Values estimated by a neural network for materials that may not exist:

## AlMnCaO4 in Pnma
ML-r2SCAN, without spin-orbit coupling, over all directions results
electron band mass: 2.0 m₀

## indium monosulfide in R-3m, neutral missing In atom (V_In), In-rich conditions
ML-r2SCAN+rVV10 results
formation energy: 3.2 eV

## In3Sc3Pm4Sr6S21 in Cmc2_1
ML-r2SCAN results
ion-clamped dielectric constant: 5.7

## TiS on α-Ga2O3(0001)
ML-r2SCAN results
energy per unit interface area: -2.4 J/m^2